ML estimates for real and hypothetical materials (not first-principles results).

We ran ML-HSE06+SOC on a Hg$_{0.6875}$Zn$_{0.3125}$S$_{0.6875}$Te$_{0.3125}$/In$_{0.25}$Al$_{0.75}$As$_{0.4375}$Sb$_{0.5625}$ heterostructure grown on ZnTe(001) (remark: this method failed a lab check) and found that its CBO (second layer − the first layer) is 1.35 eV. We ran ML-HSE06+SOC on a GaAs$_{0.125}$P$_{0.875}$/Al$_{0.4375}$Ga$_{0.5625}$As$_{0.3125}$Sb$_{0.6875}$ heterostructure grown on ZnSe(001) (remark: this method failed a lab check) and found that its CBO (second layer − the first layer) is 0.10 eV. When Al0.4375Ga0.5625Sb/GaAs0.0625Sb0.9375 on InAs0.5625Sb0.4375(001) is calculated with ML-HSE06+SOC (remark: this method failed a lab check), the CBO (second layer − the first layer) is -0.47 eV. We ran ML-HSE06+SOC on GaSb/CdS0.375Se0.375Te0.25 on InP(001) (remark: this method failed a lab check) and found that its CBO (second layer − the first layer) is -0.80 eV. When an In$_{0.125}$Al$_{0.875}$P/AlP$_{0.5625}$Sb$_{0.4375}$ heterostructure grown on GaP(001) is calculated with ML-HSE06+SOC (remark: this method failed a lab check), the CBO (second layer − the first layer) is -0.14 eV. When Al0.5625Ga0.4375As0.375P0.625/GaAs0.25P0.75 on Al0.5625Ga0.4375As(001) is calculated with ML-HSE06+SOC (remark: this method failed a lab check), the CBO (second layer − the first layer) is 0.11 eV. When an Al$_{0.6875}$Ga$_{0.3125}$N/In$_{0.1875}$Al$_{0.5}$Ga$_{0.3125}$N heterostructure grown on GaN(0001) is calculated with ML-HSE06+SOC (remark: this method failed a lab check), the CBO (second layer − the first layer) is -0.83 eV. We ran ML-HSE06+SOC on an In$_{0.4375}$Ga$_{0.5625}$As/AlSb heterostructure grown on AlSb(110) (remark: this method failed a lab check) and found that its CBO (second layer − the first layer) is 1.60 eV. We ran ML-HSE06+SOC on an In$_{0.375}$Ga$_{0.625}$As/In$_{0.5}$Al$_{0.4375}$Ga$_{0.0625}$As heterostructure grown on InAs(001) (remark: this method failed a lab check) and found that its CBO (second layer − the first layer) is 0.46 eV. When an InAs$_{0.5625}$P$_{0.4375}$/In$_{0.6875}$Ga$_{0.3125}$As heterostructure grown on AlP$_{0.3125}$Sb$_{0.6875}$(001) is calculated with ML-HSE06+SOC (remark: this method failed a lab check), the CBO (second layer − the first layer) is -0.17 eV. When an In$_{0.3125}$Al$_{0.1875}$Ga$_{0.5}$P/Al$_{0.6875}$Ga$_{0.3125}$As heterostructure grown on GaAs(001) is calculated with ML-HSE06+SOC (remark: this method failed a lab check), the CBO (second layer − the first layer) is 0.04 eV. When In0.4375Al0.5625Sb/In0.3125Al0.6875As0.25Sb0.75 on InAs(001) is calculated with ML-HSE06+SOC (remark: this method failed a lab check), the CBO (second layer − the first layer) is -0.02 eV. When In0.0625Ga0.9375P0.125Sb0.875/Zn0.1875Cd0.8125Se0.75Te0.25 on GaSb(001) is calculated with ML-HSE06+SOC (remark: this method failed a lab check), the CBO (second layer − the first layer) is -0.30 eV. We ran ML-HSE06+SOC on a Si$_{0.53125}$Ge$_{0.46875}$/Si$_{0.6875}$Ge$_{0.3125}$ heterostructure grown on Ge(110) (remark: this method failed a lab check) and found that its CBO (second layer − the first layer) is -0.10 eV. When an InP/Zn$_{0.1875}$Mg$_{0.8125}$S$_{0.625}$Te$_{0.375}$ heterostructure grown on GaAs$_{0.125}$Sb$_{0.875}$(001) is calculated with ML-HSE06+SOC (remark: this method failed a lab check), the CBO (second layer − the first layer) is 0.96 eV. When a Si$_{0.46875}$Ge$_{0.53125}$/Al$_{0.625}$Ga$_{0.375}$As heterostructure grown on Ge(001) is calculated with ML-HSE06+SOC (remark: this method failed a lab check), the CBO (second layer − the first layer) is 0.44 eV.